Estimates for ideal, clean interfaces

## rhombohedral As(0001) on tetragonal Pt2Si(100)
ML-predicted r2SCAN+rVV10 results
ideal work of separation (W_sep): 1.2 J m⁻²

## cubic LaZn(110) on hexagonal Pt2Ge(10-10)
ML-predicted r2SCAN+rVV10 results
ideal work of separation (W_sep): 3.4 J m⁻²

## Pm-3n Nb3Sn(111) on P-3m1 Nd2O3(0001)
ML-predicted r2SCAN+rVV10 results
remark: this method failed a lab check: work of separation
ideal work of separation (W_sep): 1.95 J m⁻²

## P6/mmm TiB2(10-11) on P63/mmc NbSe2(0001)
ML-predicted r2SCAN+rVV10 results
ideal work of separation (W_sep): 1.26 J m⁻²

## cubic SrTl(111) on hexagonal TaB2(0001)
ML-predicted r2SCAN+rVV10 results
ideal work of separation (W_sep): 2.47 J m⁻²

## Fd-3m C(111) on Pnma Ca3SiO(001)
ML-predicted r2SCAN+rVV10 results
ideal work of separation (W_sep): 1.8 J m⁻²

## cubic Li(100) on cubic TaC(100)
ML-predicted r2SCAN+rVV10 results
ideal work of separation (W_sep): 1.64 J m⁻²

## Pnma IrGe(101) on Pnma MgB4(100)
ML-predicted r2SCAN+rVV10 results
remark: this method failed a lab check: work of separation
ideal work of separation (W_sep): 2.18 J m⁻²

## cubic Ca(110) on tetragonal SrHCl(001)
ML-predicted r2SCAN+rVV10 results
remark: this method failed a lab check: work of separation
ideal work of separation (W_sep): 0.25 J m⁻²

## orthorhombic Rh2O3(100) on 4H SiC(11-20)
ML-predicted r2SCAN+rVV10 results
ideal work of separation (W_sep): 4.15 J m⁻²

## orthorhombic Co2Si(100) on rhombohedral LiPb(10-11)
ML-predicted r2SCAN+rVV10 results
ideal work of separation (W_sep): 2.53 J m⁻²

## hexagonal MoC(10-10) on tetragonal YB4(110)
ML-predicted r2SCAN+rVV10 results
ideal work of separation (W_sep): 4.01 J m⁻²